# Surrogate-model predictions for known or invented materials (not calculations)

* Co₂PtRh₂ (space group P1): ML-r²SCAN (remark: probably metallic, and in good metals electrons carry most of the heat) κ_L,min 1.06 W/m·K